Estimates, from a fitted model

Columns: ML-estimated band gap E_g [eV]; ML-estimated heat of formation [eV/atom]
Hf0.7Zr0.3Se2, 1.04 -1.48
Rb2SnAs2Se9, 1.60 -0.49
In0.2Bi0.8GaS3 (space group P61), 1.94 -0.64
CsAg2CoSe6, 1.02 -0.42
Ba2EuSc3As5, 0.39 -1.41
NaCaO2, 4.38 -2.30
Ge0.08Pb0.92Se, 0.23 -0.48
Cs2Ge3As4O14 (space group No. 85), 4.44 -1.75
KTa0.58Nb0.42O3, 3.27 -2.88
LaBiTe0.06Se0.94SO, 0.49 -1.85
Sr2TmNbO6, 3.90 -3.44
CdO0.4S0.6, 1.99 -0.97
Cd0.75Zn0.25O, 2.53 -1.42
Cu1.24Mn0.76O2, 1.17 -1.26
Zn4B3HO9, 2.99 -2.13
Cd0.79Be0.21Te, 1.92 -0.47
EuCeN2, 1.14 -1.63
RbCs2Ag2Te4, 0.82 -0.75
NbC4Cl10, 2.78 -0.57
CsTaO3, 3.86 -2.87
Fe(BrO3)3, 2.47 -0.25
MnHg6P4Cl6 (space group P213), 2.02 -0.63
BaFeCuSe3, 0.64 -1.04
GdZnGeS4, 2.84 -1.28